ML-DFT (r2SCAN) gives K$_{2}$SiAs$_{2}$ (No. 72) a mean lattice thermal conductivity with one isotope of each element at 300 K by the Boltzmann equation in r2SCAN of 1.71 W/(m K).
ML-hybrid DFT (HSE06) gives Sb on the N site in B1 aluminum nitride (remark: further charges may be stable) a transition level above valence band (0/-1) of 4.24 eV.
ML-r2SCAN+rVV10 with HSE06 band edges gives the CdP$_{2}$(100)/Rb$_{3}$AuO(100) heterointerface a valence offset (film less substrate) of -0.18 eV.
ML-r2SCAN+rVV10 with HSE06 band edges predicts that the ZnGeO$_{3}$(0001)/TaON(100) heterointerface has a valence offset (film less substrate) of 0.05 eV.
ML-DFT (r2SCAN) predicts that La$_{4}$Mg$_{8}$Mn$_{3}$Ga$_{4}$CuP$_{16}$(203) surface (No. 62) has a surface energy of 0.90 J/m².
ML-r2SCAN+rVV10 predicts that LaCuSbTe$_{3}$ (No. 2) has an electron effective mass of 0.37 electron masses.
ML-HSE06 with spin–orbit coupling predicts that the In$_{x}$Ga$_{1-x}$As (x = 0.1875)/ZnS$_{1-x}$Se$_{x}$ (x = 0.75) heterojunction, (110) orientation, at the in-plane lattice constant of ZnS (remark: this method failed a lab check) has an electron barrier from the first layer into the second of 0.38 eV.
ML-DFT (PBEsol) gives Ti$_{3}$Fe$_{3}$C (No. 227) a shear modulus of 107 GPa.
ML-DFT (r2SCAN) gives HfTiRh$_{4}$Zn$_{2}$ (No. 123) a plasma frequency of 2.50 eV.
ML-r2SCAN+rVV10 with HSE06 band edges gives Mn on the Tb site in CsTbZnSe$_{3}$ (No. 63) (remark: further charges may be stable; 4f levels left out) a transition level above valence band (+1/0) of 0.35 eV.
ML-r2SCANh gives CuMgGe3N5 (P21/c) an electronic permittivity of 5.09.
ML-DFT (r2SCAN) predicts that RbAgF$_{2}$(10$\bar{1}$0) surface (No. 194) has a surface energy of 0.27 J/m².
ML-r2SCAN+rVV10 predicts that a dilute Ga dopant in bismuth-II has a heat of solution from its element of 0.42 eV.
ML-r2SCAN+rVV10 predicts that Pd(111) on GaP(110) (remark: this method failed a lab check) has a work of separation of 2.77 J/m².
ML-hybrid DFT (HSE06) gives the (101) face of GeO$_{2}$ (germanium dioxide) (No. 141) (from the bulk band edges) an ionization energy of 9.39 eV.
ML-DFT (r2SCAN) gives monoclinic gadolinium tungstate (calculated at 300 K) an isotopically pure lattice thermal conductivity of 1.72 W/(m K).